# Properties predicted by machine learning for possibly hypothetical materials

ML-r2SCAN+rVV10 predicts that Ba3Ca2Si4Se3 [P31, trigonal] has an estimated electronic band gap of 1.0 eV.